Machine-learning estimates, not calculations

| Crystal | Theory | Remark | Result |
|---|---|---|---|
| L12 ScRh3(100) grown on tetragonal SrMoO4(001) | ML-r²SCAN+rVV10 | this method failed a lab check: work of separation | work per unit area to separate the interface into two free surfaces 1.5 J/m^2 |
| orthorhombic W2C(010) grown on rhombohedral LiRhO2(0001) | ML-r²SCAN+rVV10 | this method failed a lab check: work of separation | work per unit area to separate the interface into two free surfaces 1.6 J/m^2 |
| Be(0001) on Ta2C(0001) (anti-CdI2 structure) | ML-r²SCAN+rVV10 | this method has passed no lab check, and failed one on pairs that react | reversible work per unit area to separate the interface into two free surfaces 4.6 J/m^2 |
| Pnnm RuAs2(101) on P4/nmm BiOF(001) | ML-r²SCAN+rVV10 | - | work per unit area to separate the interface into two free surfaces 0.4 J/m^2 |